Cu₄FeGe₂Te₇ in C2 by ML-DFT-r2SCAN => zero point energy 24.3 meV/atom
Sr4In6O13 in Iba2, neutral O vacancy by ML-DFT-r2SCAN => change of the net moment by a vacancy 0.002 μB